ML-estimated volume per atom of HfCd3S2Br6 is 28.3 Å³ at RT.